Calculated results with some random noise added

monoclinic HfO2, Sc_Hf substitutional defect adjacent to an extra Li atom between lattice sites; approximate HSE06; binding energy (positive if they attract) (Sc_Hf(0) + Li_i(+1) → Sc_Hf–Li_i(+1)) 0.28 eV
monoclinic ZrO2, interstitial F; approximate HSE06 (remark: the host may rearrange around F_i(0); F_i can rearrange into a lower defect); 0/-1 thermodynamic level (from VBM) 1.57 eV